Surrogate-model predictions

With ML-r2SCAN+rVV10, we obtain for P4/mmm FePt(001) on Fm-3m LaS(100) a work of separation of 1.89 J/m².
With ML-r2SCAN+rVV10, we obtain for Ta(110)/CrB-structured TaB(101) (remark: this method has passed no lab check, and failed one on pairs that react) a work of separation of 4.84 J/m².
Calculations on TiAl(101) deposited on V3Sn(100) with ML-r2SCAN+rVV10 yield a work of separation of 3.58 J/m².
Calculations on Pt(111) deposited on ZnSe(110) with ML-r2SCAN+rVV10 (remark: this method failed a lab check: work of separation) yield a work of separation of 1.67 J/m².
Calculations on Fm-3m Ca(110) on Pnma YScO3(110) with ML-r2SCAN+rVV10 (remark: this method failed a lab check: work of separation) yield a work of separation of 1.48 J/m².
With ML-r2SCAN+rVV10, we obtain for YScO3(100) deposited on BiOF(001) a work of separation of 1.11 J/m².
Calculations on LiPd(10-10) deposited on AlSb(100) with ML-r2SCAN+rVV10 (remark: this method failed a lab check: work of separation) yield a work of separation of 2.14 J/m².
With ML-r2SCAN+rVV10, we obtain for Pm-3m HfRu(100) on I41/a CaMoO4(001) (remark: this method failed a lab check: work of separation) a work of separation of 2.74 J/m².
Calculations on TiSi2(001) (Fddd) deposited on SrPd5(0001) with ML-r2SCAN+rVV10 yield a work of separation of 4.21 J/m².
Calculations on BaNb7O9(001) deposited on FeSi(110) with ML-r2SCAN+rVV10 (remark: this method failed a lab check: work of separation) yield a work of separation of 1.6 J/m².
Calculations on A15 W(111) deposited on Be(0001) with ML-r2SCAN+rVV10 yield a work of separation of 4.66 J/m².
With ML-r2SCAN+rVV10, we obtain for TaNi3(010) deposited on BeO(11-20) (remark: this method failed a lab check: work of separation) a work of separation of 2.23 J/m².
With ML-r2SCAN+rVV10, we obtain for Nb3S4(10-10) deposited on ZrTe2(0001) a work of separation of 0.98 J/m².
Calculations on Co2AlSi2(11-20) deposited on Nb2GaC(0001) with ML-r2SCAN+rVV10 yield a work of separation of 4.53 J/m².
Calculations on ZrH2(101) deposited on PtGe2(110) with ML-r2SCAN+rVV10 yield a work of separation of 1.77 J/m².
With ML-r2SCAN+rVV10, we obtain for WSe2(0001) deposited on Tl2PtCl6(111) a work of separation of 0.33 J/m².